Learned estimates of DFT results for materials that may not exist.

[ML-r²SCAN] PaOS (P4/nmm): rigidity modulus = 78 GPa